Surrogate-model predictions for known or invented materials (not calculations)

Cd0.25Mg0.75S0.0625Te0.9375/CdTe heterojunction, strained to CdTe (001)
functional: ML-HSE06+SOC
remark: this method failed a lab check
conduction band offset ΔEc (positive if lower in Cd0.25Mg0.75S0.0625Te0.9375): -0.62 eV

GaAsSb (Sb content 43.75%)/Hg0.5Zn0.5S0.9375Se0.0625 heterojunction, strained to InP (001)
functional: ML-HSE06+SOC
remark: this method failed a lab check
conduction band offset ΔEc (positive if lower in GaAs0.5625Sb0.4375): -0.56 eV

In0.3125Ga0.6875As0.25Sb0.75/In0.3125Ga0.6875As on InAs(001)
functional: ML-HSE06+SOC
remark: this method failed a lab check
conduction band offset ΔEc (positive if lower in In0.3125Ga0.6875As0.25Sb0.75): -0.46 eV

Si/Si0.5625Sn0.4375 on Si0.75Ge0.25(001)
functional: ML-HSE06+SOC
remark: this method failed a lab check
conduction band offset ΔEc (positive if lower in Si): 0.17 eV